ML-DFT-r2SCAN predicts that Cu5Zr7 (#25) has a ΔHf of -0.1 eV per atom.

ML-DFT-r2SCAN gives C4GeMn3Sn4 (#141) a ΔHf of 0.1 eV per atom.